Estimates for ideal, clean interfaces

TiSi2(001) (Fddd) on a rhombohedral CaCN2(01-12) substrate by surrogate r²SCAN+rVV10 (remark: this method failed a lab check: work of separation) -> W_sep 0.83 J/m^2
hexagonal Pt2Ge(10-10) on a rhombohedral AlF3(01-12) substrate by surrogate r²SCAN+rVV10 (remark: this method failed a lab check: work of separation) -> W_sep 0.36 J/m^2
β-WP2(010) on a MAX-phase Ti2AlN(0001) substrate by surrogate r²SCAN+rVV10 -> W_sep 3.53 J/m^2
Pm-3m LaZn(100) on Pmmn CuTe(001) by surrogate r²SCAN+rVV10 -> W_sep 1.8 J/m^2
hexagonal MnAs(10-10) on a tetragonal CuAu(001) substrate by surrogate r²SCAN+rVV10 -> W_sep 2.2 J/m^2
cubic LaH2(111) on a cubic AlP(110) substrate by surrogate r²SCAN+rVV10 (remark: this method failed a lab check: work of separation) -> W_sep 1.34 J/m^2
tetragonal TaAs(001) on a cubic LaRh2(100) substrate by surrogate r²SCAN+rVV10 -> W_sep 4.03 J/m^2
β-MoTe2(001) on a hexagonal Sm(0001) substrate by surrogate r²SCAN+rVV10 -> W_sep 1.93 J/m^2
B27-TiB(101) on a hexagonal Hf(10-10) substrate by surrogate r²SCAN+rVV10 -> W_sep 5.07 J/m^2
P6222 NbSi2(10-11) on C2/m Ta2Te3(20-1) by surrogate r²SCAN+rVV10 -> W_sep 0.82 J/m^2
Re(0001) on B-ended TaB2(0001) (aluminium diboride structure) by surrogate r²SCAN+rVV10 (remark: this method has passed no lab check, and failed one on pairs that react) -> W_sep 4.67 J/m^2
η′-Cu6Sn5(001) on an antifluorite Rh2P(100) substrate by surrogate r²SCAN+rVV10 -> W_sep 3.36 J/m^2
tetragonal CrO2(101) on an orthorhombic Ni3B(010) substrate by surrogate r²SCAN+rVV10 -> W_sep 3.36 J/m^2
tetragonal Zr5Te4(110) on an orthorhombic TlF3(010) substrate by surrogate r²SCAN+rVV10 (remark: this method failed a lab check: work of separation) -> W_sep 3.78 J/m^2
TiAl(101) on top of polar orthorhombic hafnia-structured HfO2(100) by surrogate r²SCAN+rVV10 (remark: this method failed a lab check: a work of adhesion's change between two substrates) -> W_sep 1.86 J/m^2
orthorhombic Ti3B4(001) on a MAX-phase Ti2AlN(10-10) substrate by surrogate r²SCAN+rVV10 -> W_sep 2.63 J/m^2